amorphous Pr0.8Si0.2O1.6 on GaN
functional: ML-r2SCAN with hybrid band edges
remark: a learned potential made the glass; this method failed a lab check; 4f levels left out
conduction band offset (CBO, Pr₀.₈Si₀.₂O₁.₆ relative to GaN): 2.0 eV